Learned estimates of DFT results for materials that may not exist (not first-principles results).

monoclinic Hf3Sn2S8 (space group C2/m), (11-1) surface | ML-r2SCAN+rVV10 | ionization energy: 5.6 eV
trigonal K3DyNb2O8 (space group P-3m1), (0001) surface | ML-DFT-r2SCAN (remark: 4f levels left out) | ionization energy: 6.5 eV
orthorhombic ZnSi2O5 (space group C222_1), (130) surface | ML-DFT-r2SCAN | ionization energy: 7.2 eV
monoclinic CuAlTeSe (space group Cc), (001) surface | ML-r2SCAN+rVV10 | ionization energy: 5.3 eV
SrSiF6 (space group C2/c), (111) surface | ML-r2SCAN+rVV10 | ionization energy: 9.3 eV
MgBi2O6 (space group P-31m), (0001) surface | ML-DFT-r2SCAN | ionization energy: 8.2 eV
hexagonal AcI3 (actinium iodide) (space group P6_3/m), (10-10) surface | ML-r2SCAN+rVV10 | ionization energy: 6.6 eV
tetragonal strontium magnesium tungstate, (100) surface | ML-DFT-r2SCAN | ionization energy: 6.0 eV
monoclinic KFeO2 (potassium ferrite) (space group C2/c), (010) surface | ML-DFT-r2SCAN | ionization energy: 3.7 eV
monoclinic CaYAlGeO6 (space group Pc), (010) surface | ML-DFT-r2SCAN | ionization energy: 6.5 eV
cubic TlY3F10 (space group Fm-3m), (331) surface | ML-DFT-r2SCAN | ionization energy: 7.5 eV
monoclinic SrMg2I8 (space group C2), (001) surface | ML-DFT-r2SCAN | ionization energy: 6.8 eV
BeZnSi2P4 (space group I-4), (102) surface | ML-DFT-r2SCAN | ionization energy: 5.6 eV
monoclinic Mg2SeO5 (space group C2/c), (100) surface | ML-r2SCAN+rVV10 | ionization energy: 7.1 eV
triclinic Pa2SnO6 (space group P-1), (001) surface | ML-r2SCAN+rVV10 | ionization energy: 5.5 eV
orthorhombic RbTlPbO4 (space group Imma), (011) surface | ML-DFT-r2SCAN | ionization energy: 4.8 eV
monoclinic AsPO4 (space group P2_1/m), (10-1) surface | ML-DFT-r2SCAN | ionization energy: 7.7 eV
rhombohedral AlGeSe3 (space group R-3), (0001) surface | ML-r2SCAN+rVV10 | ionization energy: 6.2 eV
K2SrZnAs2 (space group Pmc21), (010) surface | ML-r2SCAN+rVV10 | ionization energy: 1.7 eV
orthorhombic CdCO3 (cadmium carbonate) (space group Pnma), (010) surface | ML-DFT-r2SCAN | ionization energy: 6.6 eV
orthorhombic YFTe (space group Pbca), (001) surface | ML-r2SCAN+rVV10 | ionization energy: 5.9 eV
Mg5Te4Se (space group I4/mmm), (001) surface | ML-DFT-r2SCAN | ionization energy: 5.1 eV
Dy2B4O9 (space group P-1), (113) surface | ML-DFT-r2SCAN (remark: 4f levels left out) | ionization energy: 6.8 eV
Cs2ZrSb2 (space group Ibam), (010) surface | ML-r2SCAN+rVV10 | ionization energy: 2.5 eV